Surrogate-model predictions for known or invented materials:

Crystal  Method  Remark  Result
junction between LaInO3 and KNbO3, pseudomorphic on SrTiO3(001)  an ML model of a dielectric-dependent hybrid + spin-orbit coupling  this method failed a lab check  valence-band offset (LaInO3 minus KNbO3) 0.27 eV
junction between LaGaO3 and SrZrO3, pseudomorphic on NdScO3(001)  an ML model of a dielectric-dependent hybrid + spin-orbit coupling  this method failed a lab check  valence-band offset (LaGaO3 minus SrZrO3) 0.53 eV